ML-r2SCAN+rVV10 gives MgNi$_2$Te$_3$ (Immm, #71) an elastic stiffness constant C$_{33}$ of 110 GPa.
ML-r2SCAN predicts that Cs6AgH18Ir3 (P2/c) (at 300 K) has a κ$_{ph}$ with boundary scattering for 100 nm grains of 0.62 W/m-K.